Compound, Space group, Functional, Estimated band-gap energy [eV]
Ni3GaTeSe, P6_3mc, ML-r2SCAN, 0.0
Rb2Au3Si4S8, P6/mmm, ML-r2SCAN, 0.6